| Compound | Method | Remark | Formation energy [eV atom⁻¹] |
|---|---|---|---|
| Y₀.₈₇Si₀.₁₃O₁.₂₉₉N₀.₁₇₇ glass | ML-r²SCAN+rVV10 | a learned potential made the glass | -3.46 |